Machine-learned estimates follow: all values approximate what the named method would give, and none is a calculation or measurement. Some random noise has been added.

ML-estimated r2SCAN solute segregation energy (energy with the dopant at its preferred interface site less that with it in the semiconductor) for Sc at an interstitial site placed at the Pt2Si-on-SiGe(001) interface (remark: an idealized interface): about -2.3 eV.
The ML-estimated r2SCAN functional places the relaxed adhesion energy (work per area to split the interface, minimized over which surface keeps the impurity) for ζ-Fe2N-type W2C(111) coated with Pd(001), with 5.1e14 Cl atoms per square centimetre at the boundary (remark: not checked against measurements) at 0.61 J/m2.
With the ML-estimated HSE06 functional, the incremental interstitial binding energy for silicon containing the F_i defect attached to a vacancy with three Zn on neighbouring lattice sites (remark: all defects neutral) works out to about 3.04 eV.
Here the work of adhesion (energy per area to part the interface into relaxed surfaces, leaving the impurity where the energy is lower) for the RuAl(110)/B-ended ZrB2(0001) (aluminium diboride structure) boundary decorated with C at a dose of 3.1e14 cm^-2 (remark: not checked against measurements) is given by ML-estimated r2SCAN as 3.3 J/m².
Our ML-estimated HSE06 estimate of the neutral binding energy (referenced to the two isolated neutral defects, positive if pairing is favoured) for monolayer WS2 with one W atom adsorbed on the sheet sitting right next to the Mo adatom is 1.7 eV.
Applied to a complex of B at an interstitial site and Sr on the Ge sublattice at nearest-neighbour separation in SiGe, ordered as zinc blende (the real alloy is random) (remark: all defects neutral), ML-estimated HSE06 gives the defect-defect binding energy as about 3.41 eV.
In the ML-estimated r2SCAN description of the Bi(0001)/Ta2Si(101) (CuAl2 structure) stack with 7.4 atoms of Mn per square nanometre between the layers (remark: not checked against measurements), the relaxed work of adhesion is 1.91 J/m².
For SiGe with an interstitial B atom sitting right next to the F_i defect, the pair binding energy (neutral charge states, negative if unbound) expected from ML-estimated HSE06 is 2.0 eV.
